Compound; Symmetry; Method; Electron Fröhlich coupling constant
Cs3Sr2Br5Cl2; I4/mmm, tetragonal; ML-r²SCAN+rVV10 and r²SCAN; 5